K2ZrO3 in Cmcm; ML-DFT-r2SCAN; universal elastic anisotropy (AU): 3.7
Zn2PdSi3 in P6/mmm; ML-DFT-r2SCAN; imaginary permittivity ε″ at 633 nm: 21.4
IrNi4Si3 in #166; ML-DFT-r2SCAN; ε2 at 5 eV excluding the intraband (Drude) term: 9.2
ZnNi4SnO7 in #15; ML-r²SCAN+U; κph,min: 1.62 W/(m K)
InAsPb2S5 in #164; ML-r²SCAN+rVV10; m*h,∥c: 0.76 m₀
ScPt2Ge in #194; ML-DFT-r2SCAN; density of electronic states at εF: 0.335 per eV per atom
Ba5RaS6 in C2/m; ML-DFT-HSE06; refractive index anisotropy (Δn): 0.000
NbFe2Pd9 in #123; ML-DFT-r2SCAN; solar-weighted absorptance of an optically thick sample: 34.9 %
V3MoZn2 in #123; ML-DFT-r2SCAN; C44: 90.4 GPa
Fm-3m Rb2TeCl6(111) with a F-43m CuI(111)A overlayer, fit 2; ML-r²SCAN+rVV10 with HSE06 band edges; CBM of CuI relative to Rb2TeCl6: 1.45 eV
NaYZnWO6 in #4; ML-DFT-HSE06; refractive index anisotropy (Δn): 0.053
NiAl2O4 in Cm; ML-r²SCAN+U; VB1–VB2 splitting in the spin channel of the VBM: 0.109 eV
Ba7GdAlZrTi6O24 in #160; ML-DFT-r2SCAN; cohesive energy (E_coh): 6.55 eV atom⁻¹
Ag3PS3 in C2, at 300 K; ML-DFT-r2SCAN; thermal diffusivity due to phonons: 0.280 mm²/s
ZrP2O7 in Pnnm; ML-DFT-HSE06; estimated minimum direct energy gap: 6.15 eV
Sc3Ir2In4 in #174; ML-DFT-r2SCAN; abs. cross section per particle volume (small sphere in water, 700–1350 nm): 4.31 μm²/μm³